Estimated by a model fitted to DFT

{"compound": "zinc-blende InP", "space_group": "F-43m", "system": "Be on In's site next to C on P's site", "method": "ML-hybrid DFT (HSE06)", "remark": "shallow levels aren't counted", "transition level below conduction band (+2/+1) [eV]": 1.11}
{"compound": "hexagonal La2O3", "space_group": "P-3m1", "system": "interstitial H next to interstitial Mn", "method": "ML-hybrid DFT (HSE06)", "remark": "shallow levels aren't counted", "transition level above valence band (+5/+4) [eV]": 1.28}
{"compound": "cubic scandium sesquioxide", "system": "complex formed by the Sc vacancy and substitutional Fe on the Sc site", "method": "estimated hybrid DFT (HSE06)", "binding energy (positive if they attract) (Fermi level at mid-gap) [eV]": 0.25}
{"compound": "beta-Ga2O3", "space_group": "C2/m", "system": "S on O's site next to Sc on Ga's site", "method": "ML-estimated hybrid DFT (HSE06)", "binding energy (positive if they attract) (between neutral defects) [eV]": -0.31}
{"compound": "SiC", "space_group": "P63mc", "system": "O migration by the vacancy mechanism, 4H, on Si's site, paired with a vacancy of Si, charge -1", "method": "surrogate DFT (r2SCAN)", "migration barrier [eV]": 5.42}
{"compound": "Si2N2O", "space_group": "Cmc21", "system": "F migration by the interstitial mechanism, orthorhombic, charge +1", "method": "estimated DFT (r2SCAN)", "migration barrier [eV]": 1.38}
{"compound": "α-aluminum(III) oxide", "system": "complex formed by substitutional Y on the Al site and substitutional Ag on the Al site", "method": "ML-hybrid DFT (HSE06)", "remark": "shallow levels aren't counted", "transition level below conduction band (+1/0) [eV]": 7.56}
{"compound": "α-beryllium monoxide", "system": "complex formed by Li at an interstitial site and substitutional In on the Be site", "method": "ML-hybrid DFT (HSE06)", "binding energy (positive if they attract) (In_Be(-1) + Li_i(0) → In_Be–Li_i(-1)) [eV]": 2.08}
{"compound": "monoclinic hafnium(IV) oxide", "system": "complex formed by substitutional N on the O site and substitutional N on the O site", "method": "ML-hybrid DFT (HSE06)", "binding energy (positive if they attract) (Fermi level at the host's own trapped hole's level) [eV]": -2.02}
{"compound": "baddeleyite (zirconium(IV) oxide)", "system": "complex formed by Co at an interstitial site and substitutional F on the O site", "method": "surrogate hybrid DFT (HSE06)", "remark": "shallow levels aren't counted", "transition level above valence band (0/-1) [eV]": 5.11}
{"compound": "zinc-blende CdTe", "space_group": "F-43m", "system": "C on Te's site next to Sn on Cd's site", "method": "ML-estimated hybrid DFT (HSE06)", "binding energy (positive if they attract) (C_Te(-2) + Sn_Cd(0) → C_Te–Sn_Cd(-2)) [eV]": 0.6}
{"compound": "zircon (ZrSiO₄)", "system": "complex formed by substitutional Sc on the Zr site and substitutional In on the Si site", "method": "ML-hybrid DFT (HSE06)", "remark": "shallow levels aren't counted", "transition level above valence band (-1/-2) [eV]": 1.22}
{"compound": "wurtzite AlN", "space_group": "P63mc", "system": "Sb on Al's site next to interstitial Ni", "method": "ML-estimated hybrid DFT (HSE06)", "binding energy (positive if they attract) (Fermi level at the valence band's top) [eV]": -2.22}
{"compound": "indium gallium zinc oxide (InGaZnO₄)", "space_group": "P2/m, No. 10", "system": "complex formed by the In vacancy and substitutional Ba on the Zn site, ordered alloy phase", "method": "ML-hybrid DFT (HSE06)", "binding energy (positive if they attract) (Ba_Zn(0) + v_In(-1) → Ba_Zn–v_In(-1)) [eV]": 1.24}
{"compound": "cubic diamond (carbon)", "system": "complex formed by Mn at an interstitial site and interstitial C", "method": "ML-hybrid DFT (HSE06)", "binding energy (positive if they attract) (C_i(0) + Mn_i(+2) → C_i–Mn_i(+2)) [eV]": 3.57}
{"compound": "zircon-type hafnium(IV) silicate", "system": "Teᵢ diffusion, charge state 0", "method": "estimated DFT (r2SCAN)", "migration barrier [eV]": 0.37}